Surrogate-model predictions for real and hypothetical materials

Calculations on the titanium monoboride/silicon(110) interface, with interfacial Te with ML-r2SCAN meta-GGA yield an interfacial energy of 1.2 J/m2.
With ML-r2SCAN meta-GGA, we obtain for Sc on CdSe(10-10) an interfacial energy of -2.3 J/m2.
With ML-r2SCAN meta-GGA, we obtain for NiSi on 4H-SiC(0001) an interfacial energy of 1.9 J/m2.
Calculations on the titanium nitride/gallium nitride (101̄0) interface with ML-r2SCAN meta-GGA yield an interfacial energy of 1.7 J/m2.
With ML-r2SCAN meta-GGA, we obtain for the diiron boride/zinc oxide (0001̄) interface an interfacial energy of 1.9 J/m2.
With ML-r2SCAN meta-GGA, we obtain for the BaGe₆/silicon(111) interface, with interfacial Se an interfacial energy of -0.3 J/m2.
Calculations on the HfMo₂/c-BN(110) interface with ML-r2SCAN meta-GGA yield an interfacial energy of 3.2 J/m2.
With ML-r2SCAN meta-GGA, we obtain for TaAl3 on GaAs(001) an interfacial energy of 1.1 J/m2.
With ML-r2SCAN meta-GGA, we obtain for the VSn₂/Cd₂SeTe(001) interface an interfacial energy of 0.5 J/m2.
With ML-r2SCAN meta-GGA, we obtain for the NbIr₃/AlGaSb₂(001) interface an interfacial energy of 0.9 J/m2.
With ML-r2SCAN meta-GGA, we obtain for the PtGa₂/silicon(001) interface, with interfacial P an interfacial energy of 0.7 J/m2.
Calculations on CoSb on 4H-SiC(0001) with ML-r2SCAN meta-GGA yield an interfacial energy of 1.6 J/m2.
Calculations on the iron/H-terminated diamond(110) interface with ML-r2SCAN meta-GGA yield an interfacial energy of 3.4 J/m2.
Calculations on the beryllium/boron phosphide (110) interface with ML-r2SCAN meta-GGA yield an interfacial energy of 2.2 J/m2.
With ML-r2SCAN meta-GGA, we obtain for the TaCr₂/AlGaSb₂(110) interface an interfacial energy of 1.0 J/m2.
With ML-r2SCAN meta-GGA, we obtain for the scandium monogermanide/O-terminated diamond(001) interface an interfacial energy of -5.6 J/m2.
Calculations on the VNi₃/zinc oxide (0001) interface with ML-r2SCAN meta-GGA yield an interfacial energy of 0.9 J/m2.
With ML-r2SCAN meta-GGA, we obtain for the HfNi₂Ga/diamond(111) interface an interfacial energy of 3.1 J/m2.
Calculations on the divanadium carbide/silicon(001) interface, with interfacial Ga with ML-r2SCAN meta-GGA yield an interfacial energy of 1.4 J/m2.
With ML-r2SCAN meta-GGA, we obtain for the WRh₃/Cd₂SeTe(001) interface an interfacial energy of 1.1 J/m2.
Calculations on the Ti₂AlC/cadmium sulfide (0001) interface with ML-r2SCAN meta-GGA yield an interfacial energy of -1.7 J/m2.
Calculations on the rhodium dioxide/indium phosphide (001) interface with ML-r2SCAN meta-GGA yield an interfacial energy of -3.2 J/m2.
With ML-r2SCAN meta-GGA, we obtain for the HfGe/3C-SiC(110) interface an interfacial energy of 2.1 J/m2.
Calculations on the molybdenum disilicide/zinc telluride (110) interface with ML-r2SCAN meta-GGA yield an interfacial energy of 2.0 J/m2.